## Pt<sub>2</sub>Rh<sub>5</sub>Ni<sub>5</sub> (C2/m)
ML-r²SCAN results
Im ε<sub>inter</sub> at ħω = 1 eV: 65

## Zn<sub>5</sub>PtLa<sub>6</sub> (Cmmm)
ML-r²SCAN results
Im ε<sub>inter</sub> at ħω = 1 eV: 35.7

## ScPt<sub>6</sub>Sr<sub>2</sub>As (C2/m)
ML-r²SCAN results
Im ε<sub>inter</sub> at ħω = 1 eV: 27.6

## Sn<sub>3</sub>Ni<sub>4</sub>Ba<sub>2</sub>Sb (P-4m2)
ML-r²SCAN results
Im ε<sub>inter</sub> at ħω = 1 eV: 30.4

## Pt<sub>13</sub>Yb (Fm-3c)
ML-r²SCAN results
Im ε<sub>inter</sub> at ħω = 1 eV: 50.6

## AuCoSrSi<sub>3</sub> (C2)
ML-r²SCAN results
Im ε<sub>inter</sub> at ħω = 1 eV: 26.2

## Nb<sub>3</sub>YSi<sub>8</sub> (I4mm)
ML-r²SCAN results
Im ε<sub>inter</sub> at ħω = 1 eV: 24.0

## Sn<sub>2</sub>ZrHfSe<sub>8</sub> (P2/m)
ML-r2SCAN+rVV10 results
Im ε<sub>inter</sub> at ħω = 1 eV: 3.25

## Cu<sub>5</sub>Si<sub>2</sub>Te<sub>4</sub>WS (C2/m)
ML-r²SCAN results
Im ε<sub>inter</sub> at ħω = 1 eV: 7.4

## Pd5CaBi2 (Pmma)
ML-r²SCAN results
Im ε<sub>inter</sub> at ħω = 1 eV: 36.8

## Ti<sub>6</sub>NbSi<sub>6</sub>Pt<sub>6</sub> (P4/mmm)
ML-r²SCAN results
Im ε<sub>inter</sub> at ħω = 1 eV: 32.4

## Co<sub>4</sub>Ga<sub>6</sub>Al<sub>2</sub>YCa<sub>2</sub> (Pm)
ML-r²SCAN results
Im ε<sub>inter</sub> at ħω = 1 eV: 29.5